A machine-learned model estimated all of the following values to approximate the stated functional; they are not calculations or measurements. Some random noise has been added.

Note on Zr-ended ZrB2(0001) (aluminium diboride structure) coated with Ce(001), with 1.2e15 N atoms per square centimetre at the boundary (remark: not checked against measurements): relaxed adhesion energy (work per area to split the interface, minimized over which surface keeps the impurity) with ML-estimated r2SCAN is 4.0 J/m².
As for a single Nb interstitial at the Si(001) face beneath a layer of ScGe (remark: an idealized interface), the energy of segregation (dopant at the optimal interface site minus dopant in the semiconductor) with ML-estimated r2SCAN comes out at -2.8 eV.
Going by ML-estimated r2SCAN+rVV10, the interfacial work of separation for Ag(111) in contact with Ca-ended orthorhombic perovskite-type CaSnO3(010) across an interface containing 10.7 atoms of F per square nanometre (remark: this method failed a lab check: a work of adhesion's change between two substrates) should be 1.5 J/m².
The ML-estimated r2SCAN+rVV10 prediction for the separation energy per unit area (after relaxation, impurity kept on the side that minimizes the energy) of Rh(001)/A-type sesquioxide-type La2O3(0001) with 3.7e14 O atoms per square centimetre between film and substrate (remark: this method failed a lab check: a work of adhesion's change between two substrates) is about 1.5 J/m².
In the case of an overlayer of W(110) on TaN-ended TaN(10-11) (tungsten carbide structure) with Mg at 0.92 monolayer coverage at the buried interface (remark: this method has passed no lab check, and failed one on pairs that react), the relaxed work of separation from ML-estimated r2SCAN+rVV10 is 2.9 J/m².
If you need the neutral-state binding energy for the nearest-neighbour configuration of a single Zr interstitial and the P-on-Se substitution in ZnSe (F-43m), ML-estimated HSE06 gives 3.2 eV.
For the 1NN complex of substitutional Mg on the B site with C at an interstitial site in BN (P63/mmc), ML-estimated HSE06 gives the pair binding energy (energy of the isolated neutral defects minus that of the neutral pair) as 3.5 eV.
Method: ML-estimated HSE06; property: trap binding energy (last interstitial only, all species neutral, positive if trapped); structure: the Cr interstitial added to a vacancy with one Ga on neighbouring lattice sites in Si; value: 2.7 eV.
For the Al-on-Si substitution at the interface that Si(111) forms with Ca2N (remark: an idealized interface), the segregation energy (final minus initial energy as the dopant leaves the semiconductor interior for the best interface site) expected from ML-estimated r2SCAN is -0.43 eV.
Entry for the Au(111)-on-B-type pentoxide-type Nb2O5(111) interface carrying S at 5.0 atoms per nm² (remark: not checked against measurements): ML-estimated r2SCAN relaxed work of separation = 0.1 J/m².
Result for an interstitial B atom added to the Se3V complex in germanium, ML-estimated HSE06 level, capture energy (drop in energy on adding one neutral interstitial to the neutral cluster): 1.2 eV.
Turning to BN (P63/mmc) containing a vacancy on the N sublattice and Al at an interstitial site as nearest neighbours (remark: all defects neutral), the ML-estimated HSE06 pairwise binding energy amounts to 4.06 eV.
Going by ML-estimated HSE06, the binding energy (cost of moving the two defects far apart, all species neutral) for the Fe interstitial adjacent to the Bi_O substitutional defect in bixbyite In2O3 should be 0.70 eV.
Modelling Nb4N5 on Si(001) with substitutional Se on the Si site at the interface (remark: an idealized interface) with ML-estimated r2SCAN, one finds that the interfacial segregation energy (energy at the preferred interface site, taking the semiconductor interior as zero) is -2.2 eV.
